Surrogate-model predictions

[surrogate HSE06] 3C-SiC, B on Si's site next to interstitial Cu: binding energy (positive if they attract) (Fermi level at the valence band's top) = 1.11 eV
[ML-HSE06] alpha-quartz GeO2 in P3121, N substituting for O as a nearest neighbour of an extra Cu atom between lattice sites: E_B (neutral) = 3.25 eV
[ML-estimated HSE06] crystalline InGaZnO4, with Ga and Zn ordered in rows, arsenic at an oxygen site next to tellurium in place of one oxygen atom: Fermi-level-dependent binding energy at the valence band's top = -2 eV
[ML-estimated HSE06] Hf0.5Zr0.5O2 in hafnia's polar orthorhombic form, with Hf and Zr in alternate (001) planes, P_Zr-Y_Hf complex: reaction energy gain for P_Zr(+1) + Y_Hf(0) → P_Zr–Y_Hf(+1) = 0.65 eV
[ML-estimated HSE06] 2H-WS2 in P63/mmc, La on W's site next to Te on S's site: pair binding energy (La_W(-2) + Te_S(0) → La_W–Te_S(-2)) = 0.05 eV
[ML-estimated HSE06] wurtzite AlN, O_N-Re_Al complex: binding energy for all-neutral constituents = 2.01 eV
[estimated HSE06] monoclinic ZrO2, Si at a site normally held by O and a vacant Zr site on neighbouring sites: binding energy (Fermi level at the host's own trapped hole's level) = 3.65 eV
[surrogate HSE06] rutile TiO2, S_O-Te_O pair: binding energy for all-neutral constituents = 0.21 eV
[ML-estimated HSE06] θ-Al2O3, substitutional titanium on the aluminum sublattice beside beryllium substituting for aluminum: binding energy (positive if they attract) (Be_Al(-1) + Ti_Al(0) → Be_Al–Ti_Al(-1)) = 0.17 eV
[surrogate HSE06] bulk 2H-MoS2, vacancy of S next to interstitial O: binding energy (attraction positive) for v_S(-1) + O_i(0) → v_S–O_i(-1) = 1.02 eV
[surrogate HSE06] cuprite (Cu2O), Na on the Cu site paired with Te at an O site: binding energy (positive if they attract) (Fermi level at the conduction band's bottom) = 0.07 eV
[surrogate HSE06] zinc-blende InP in F-43m, nearest-neighbor pair of interstitial manganese and substitutional scandium on the indium sublattice: binding energy (positive if they attract) (Fermi level at the conduction band's bottom) = 0.17 eV
[ML-predicted HSE06] silicon, complex of a C_Si substitution and interstitial K: energy gain upon C_Si(0) + K_i(+1) + 2 e⁻ → C_Si–K_i(-1) = -0.13 eV
[estimated HSE06] monoclinic HfO2, 1NN complex of In occupying one Hf site with one N atom in an interstitial position: binding energy (attraction positive) for In_Hf(-1) + N_i(+1) → In_Hf–N_i(0) = 0.59 eV
[ML-predicted HSE06] wurtzite GaN, Al_Ga-Nb_Ga pair: Fermi-level-dependent binding energy at the conduction band's bottom = 0.02 eV
[ML-predicted HSE06] β-Si3N4, Sn occupying one Si site immediately neighbouring Hf on the Si sublattice: binding energy with pair and constituents neutral = -0.1 eV
[estimated HSE06] CuAu-I ordered InGaAs2, nearest-neighbor pair of Hf replacing an In atom and F replacing an As atom, an ordered alloy: neutral-state association energy = 0.51 eV
[estimated HSE06] cubic Y2O3 in Ia-3, Ti on the Y sublattice directly beside N at a site normally held by O: energy lowering upon pairing, N_O(+3) + Ti_Y(+1) → N_O–Ti_Y(+4) = 0.52 eV
[ML-predicted HSE06] bulk 2H-WSe2, Na at a site normally held by W directly beside Mo at a site normally held by W: reaction energy gain for Mo_W(0) + Na_W(0) → Mo_W–Na_W(0) = 0.14 eV
[ML-predicted HSE06] zinc-blende GaAs in F-43m, Al on Ga's site next to interstitial Cu: binding energy (positive if they attract) (Fermi level at mid-gap) = 0.07 eV
[ML-predicted HSE06] cubic Sc2O3 in Ia-3, P on Sc's site next to interstitial C: defect-pair binding energy for P_Sc(0) + C_i(-2) → P_Sc–C_i(-2) = 2.61 eV
[ML-HSE06] cubic ZnS, Na at an interstitial site directly beside Ga occupying one Zn site: binding energy for Ga_Zn(-1) + Na_i(+1) → Ga_Zn–Na_i(0) = 0.72 eV
[ML-HSE06] monoclinic Ga2O3, Te on the O sublattice with a single C atom replacing O as its nearest neighbour: neutral complex dissociation energy = 1 eV
[ML-estimated HSE06] α-quartz SiO2, first-neighbour pair formed by the P_Si substitutional defect and Y at a site normally held by Si: fixed-charge binding energy (q = -2) = 0.35 eV
[estimated HSE06] bixbyite In2O3 in Ia-3, Be interstitial adjacent to a single Be atom replacing In: Fermi-level-dependent binding energy at the host's own trapped hole's level = 0.17 eV
[ML-predicted HSE06] zinc-blende SiGe, nearest-neighbor pair of substitutional B on the Si sublattice and an Al atom occupying a Si site, an ordered alloy: binding energy at E_F = mid-gap = -0.28 eV
[ML-estimated HSE06] zinc-blende ZnSe, complex of Sc at a site normally held by Zn and a single In atom replacing Zn at nearest-neighbour separation: defect-pair binding energy for In_Zn(+1) + Sc_Zn(+1) → In_Zn–Sc_Zn(+2) = -0.28 eV
[ML-estimated HSE06] germanium, F at an interstitial site next to interstitial Cr: defect-pair binding energy for Cr_i(+1) + F_i(-1) → Cr_i–F_i(0) = 0.68 eV
[ML-predicted HSE06] zinc-blende CdTe, C on Te's site next to interstitial Na: fixed-charge binding energy (q = +1) = 0.3 eV
[estimated HSE06] A-La2O3, S on the O sublattice as a nearest neighbour of Si substituting for La: binding energy (positive if they attract) (S_O(0) + Si_La(-1) → S_O–Si_La(-1)) = 1.05 eV
[ML-HSE06] diamond, P_C substitutional defect directly beside the Cl-on-C substitution: binding energy with pair and constituents neutral = 2.14 eV
[surrogate HSE06] CaF2 in Fm-3m, B at a site normally held by Ca next to W at a site normally held by Ca: binding energy (positive if they attract) (B_Ca(-1) + W_Ca(-1) → B_Ca–W_Ca(-2)) = 1.63 eV